Machine-learning estimates, not calculations

Fm-3m PbS(100) deposited on P4_2/ncm AuI(001) | ML-predicted r2SCAN+rVV10 | work of separation: 0.3 J/m²
P4_2/mnm IrO2(100) deposited on Pm-3m VIr3(110) | ML-predicted r2SCAN+rVV10 | work of separation: 3.9 J/m²
Im-3m W(100) on P-1 Ca2V2O7(101) | ML-predicted r2SCAN+rVV10 (remark: this method failed a lab check: work of separation) | work of separation: 2.1 J/m²
Pnma TiSi(001) deposited on P4/mmm CuAu(101) | ML-predicted r2SCAN+rVV10 | work of separation: 2.8 J/m²
R-3m MoB2(01-12) deposited on Fm-3m Ir(100) | ML-predicted r2SCAN+rVV10 | work of separation: 5 J/m²
TiAl(101) on MoC(10−11) (tungsten carbide structure) | ML-predicted r2SCAN+rVV10 (remark: this method has passed no lab check, and failed one on pairs that react) | work of separation: 3.8 J/m²
Fd-3m LaNi2(111) deposited on Fm-3m ThN(100) | ML-predicted r2SCAN+rVV10 | work of separation: 1.5 J/m²
Pmc2_1 ScAlN2(110) [wurtzite (10-10)] deposited on Fm-3m Mg2Sn(110) | ML-predicted r2SCAN+rVV10 | work of separation: 2.1 J/m²
Pnma Ca3SiO(110) deposited on R-3m Ba2NF(01-12) | ML-predicted r2SCAN+rVV10 | work of separation: 1.3 J/m²
Im-3m Nb(110) on I4/mmm ZrH2(101) | ML-predicted r2SCAN+rVV10 | work of separation: 3 J/m²
Fm-3m VN(100) on F-43m SiC(110) | ML-predicted r2SCAN+rVV10 (remark: this method failed a lab check: work of separation) | work of separation: 1.9 J/m²
Pa-3 PdAs2(100) deposited on Pm-3m YZn(110) | ML-predicted r2SCAN+rVV10 | work of separation: 2.6 J/m²
C2 Ni5Ge3(100) deposited on Fm-3m NaF(100) | ML-predicted r2SCAN+rVV10 (remark: this method failed a lab check: work of separation) | work of separation: 0.6 J/m²
P42/mnm TiO2(110) on P21/m ZrSe3(001) | ML-predicted r2SCAN+rVV10 | work of separation: 0.2 J/m²
Amm2 KNbO3(100) deposited on F-43m ZnSe(100) | ML-predicted r2SCAN+rVV10 | work of separation: 0.7 J/m²
P2_1/m Ta2Se3(10-1) deposited on P-3m1 Pr2O2S(0001) | ML-predicted r2SCAN+rVV10 (remark: this method failed a lab check: work of separation) | work of separation: 0.5 J/m²
I-4 Zr3Te(100) deposited on F-43m CdS(100) | ML-predicted r2SCAN+rVV10 (remark: this method failed a lab check: work of separation) | work of separation: 2.6 J/m²
C2/c SrGa4O7(001) deposited on Pn-3m Ag2O(110) | ML-predicted r2SCAN+rVV10 | work of separation: 1 J/m²
I4/mmm ZrH2(112) on Fm-3m Co2FeAl(110) | ML-predicted r2SCAN+rVV10 | work of separation: 2.8 J/m²
Fm-3m MgO(100) deposited on P4_2/mmc PtS(112) | ML-predicted r2SCAN+rVV10 | work of separation: 0.7 J/m²
P4/mmm NbIr(110) deposited on Pm-3m MgPd(111) | ML-predicted r2SCAN+rVV10 | work of separation: 3.3 J/m²
interface between Cd(0001) and O-terminated PdCoO2(0001) (delafossite type) | ML-predicted r2SCAN+rVV10 (remark: this method has passed no lab check, and failed one on pairs that react) | work of separation: 2.5 J/m²
Pm-3m CuAu3(100) deposited on Pbca PdSe2(001) | ML-predicted r2SCAN+rVV10 (remark: this method failed a lab check: work of separation) | work of separation: 1.5 J/m²
interface between Ca(111) and Li-terminated LiAlO2(101) (γ-LiAlO2 type) | ML-predicted r2SCAN+rVV10 (remark: this method failed a lab check: a work of adhesion's change between two substrates) | work of separation: 0.7 J/m²
P6_3/mcm Mn5Ge3(10-10) deposited on F-43m LiZnN(100) | ML-predicted r2SCAN+rVV10 (remark: this method failed a lab check: work of separation) | work of separation: 1.6 J/m²
Pm-3m BaNbO3(110) deposited on F-43m CdTe(110) | ML-predicted r2SCAN+rVV10 (remark: this method failed a lab check: work of separation) | work of separation: 0.5 J/m²
Os(0001) on W5Si3(101) (W5Si3 structure) | ML-predicted r2SCAN+rVV10 (remark: this method has passed no lab check, and failed one on pairs that react) | work of separation: 5.4 J/m²
P4_2/mnm GeO2(110) deposited on Fm-3m Li2Se(110) | ML-predicted r2SCAN+rVV10 | work of separation: 1.4 J/m²
interface between Au(111) and TaN-terminated Ta2N(−12−11) (ε-Fe2N type) | ML-predicted r2SCAN+rVV10 (remark: this method has passed no lab check, and failed one on pairs that react) | work of separation: 3.1 J/m²
I4_1/amd Sn(110) deposited on Fm-3m RbF(100) | ML-predicted r2SCAN+rVV10 (remark: this method failed a lab check: work of separation) | work of separation: 0.3 J/m²
Fd-3m YNi2(110) deposited on F-43m BAs(110) | ML-predicted r2SCAN+rVV10 (remark: this method failed a lab check: work of separation) | work of separation: 3.2 J/m²
P6/mmm SrAg5(0001) deposited on P6_3/mmc GaSe(0001) | ML-predicted r2SCAN+rVV10 (remark: this method failed a lab check: work of separation) | work of separation: 0.6 J/m²